Surrogate-model predictions

{"compound": "P4/mmm TaRu(101) on Pm-3m FeNi3(100)", "method": "surrogate r²SCAN+rVV10", "ideal work of separation (W_sep) [J/m^2]": 5}
{"compound": "TaAs2(10-1)/InGaO3(0001) interface", "method": "surrogate r²SCAN+rVV10", "remark": "this method failed a lab check: work of separation", "ideal work of separation (W_sep) [J/m^2]": 1.3}